# Properties predicted by machine learning for known or invented materials (not first-principles results)

## La2Sr4Y3 [C2/m]
ML-DFT (r2SCAN) results
energy of cohesion: 2.91 eV per atom

## C6H4Br2CuN2S [P21/m]
ML-r2SCAN+rVV10 results
energy offset ΔE to the next same-spin valence band: 0.003 eV

## Al3In8Ga9N20 [P21/c]
ML-r2SCAN shifted to the HSE06 gap results
estimated optical absorption onset relative to Eg: 0.075 eV

## ZrTi2Ni4Ge4 [Immm]
ML-DFT (r2SCAN) results
ρλ along the most favorable axis: 36.6 ×10⁻¹⁶ Ω m²